# Neural-network predictions for known or invented materials (not calculations)

ML-DD-RSH-CAM run on SrBi6O4(SbO4)4 (P-1), Li on Sr's site (remark: further charges may be stable) finished: acceptor ionization energy (0/−1) = 1.25 eV